Learned estimates of DFT results.

## BaPdO3 (space group R-3), (01-12) surface, from the bulk band edges
ML-HSE06 hybrid DFT results
ionization energy: 5.21 eV